Learned estimates of DFT results (not first-principles results):

| Formula | Symmetry | Case | Method | Remark | Result |
|---|---|---|---|---|---|
| Cu2MgIn2S5 | Cm, No. 8 | - | ML-GW (G0W0 from r²SCAN) | - | estimated band-gap energy (incl. SOC) 0.9 eV |
| Rb2NaF3 | C2/m | - | ML-r²SCAN shifted to the HSE06 gap | - | η_max of an ideal 0.5 μm thick solar cell (direct transitions only) 0 % |
| CuZn(110) on a B-terminated aluminium diboride-structured HfB2(0001) substrate | - | - | ML-r²SCAN+rVV10 | this method failed a lab check | min(W_sep, 2γ_metal) 3.3 J m-2 |
| Na2Cu4Te4MoO4 | P21/c, No. 14 | - | ML-r²SCAN+U | - | μ0M 0.01 T |
| ordered Mg0.2Zn0.8S | I-4, No. 82 | - | ML-HSE06 | - | linear birefringence 0.00 |
| SrCa3Ga9Cu6GePd3 | Pmc21, No. 26 | - | ML-r2SCAN | - | stiffness coefficient c12 57 GPa |
| TmMg2 | P63/mmc | neutral Tm vacancy, Tm-rich | ML-r2SCAN | - | ΔEf without atomic relaxation 2.1 eV |
| DyNi2Hg | Fm-3m, No. 225 | - | ML-r2SCAN | - | energy of the lowest plasmon mode 12 eV |
| Ta8Ga7Ni9W3 | P4/mbm | - | ML-r2SCAN | - | real relative permittivity (n² − k²) at 633 nm 7 |
| NPt4 | I4/mmm | - | ML-r2SCAN | - | E_coh (SOC) 4.9 eV per atom |
| PdIn3Sn | P63 | - | ML-r2SCAN | - | largest intraband plasma frequency 5.5 eV |
| K2Sr8Te9 | P4/nmm, No. 129 | (001) facet, from the bulk band edges | ML-HSE06 | - | EA 1.2 eV |